Surrogate-model predictions

Pm-3m PdCu3(111) on top of Fm-3m Cu(100)
functional: ML-predicted r²SCAN+rVV10
work of separation: 3.37 J m⁻²

P-3m1 Sc2C(0001) on top of P63/mmc NiAs(10-10)
functional: ML-predicted r²SCAN+rVV10
work of separation: 3.23 J m⁻²

Pm-3m FeNi3(100) on top of P3121 GeO2(10-11)
functional: ML-predicted r²SCAN+rVV10
remark: this method failed a lab check: work of separation
work of separation: 2.22 J m⁻²

Pm-3m CsAu(110) on top of Pnnm OsSb2(010)
functional: ML-predicted r²SCAN+rVV10
work of separation: 0.78 J m⁻²

Ce(111)/baddeleyite-structured ZrO2(−111) interface
functional: ML-predicted r²SCAN+rVV10
remark: this method failed a lab check: a work of adhesion's change between two substrates
work of separation: 1.8 J m⁻²

Pm-3m Ti3AlC(100) on top of Pm-3m LaZn(110)
functional: ML-predicted r²SCAN+rVV10
work of separation: 2.56 J m⁻²

Fm-3m Co2MnSi(111) on top of Fm-3m Pt(111)
functional: ML-predicted r²SCAN+rVV10
work of separation: 4.77 J m⁻²

P6/mmm LaZn5(10-10) on P-3m1 CaMg2Sb2(0001)
functional: ML-predicted r²SCAN+rVV10
remark: this method failed a lab check: work of separation
work of separation: 1.34 J m⁻²

Fdd2 Y3Ge5(010) on top of Fm-3m TbAs(100)
functional: ML-predicted r²SCAN+rVV10
work of separation: 1.16 J m⁻²

Fm-3m ThN(100) on P-6m2 LiPd(0001)
functional: ML-predicted r²SCAN+rVV10
work of separation: 3.19 J m⁻²

P63/mmc ZrNi3(10-10) on top of I-42d CdSiAs2(110)
functional: ML-predicted r²SCAN+rVV10
remark: this method failed a lab check: work of separation
work of separation: 2.93 J m⁻²

Fm-3m InTe(111) on top of R-3m NaRhO2(10-14)
functional: ML-predicted r²SCAN+rVV10
remark: this method failed a lab check: work of separation
work of separation: 0.92 J m⁻²

Fm-3m Co2FeAl(110) on top of Pm-3m MgAu(111)
functional: ML-predicted r²SCAN+rVV10
work of separation: 2.64 J m⁻²

Imma BaAg2(011) on top of Pm-3m KMnF3(111)
functional: ML-predicted r²SCAN+rVV10
remark: this method failed a lab check: work of separation
work of separation: 0.98 J m⁻²

P21/c MoO2(10-1) on top of R-3m SrSn2As2(0001)
functional: ML-predicted r²SCAN+rVV10
work of separation: 0.42 J m⁻²

I41md NbAs(001) on top of Cmcm NbB(001)
functional: ML-predicted r²SCAN+rVV10
work of separation: 4.68 J m⁻²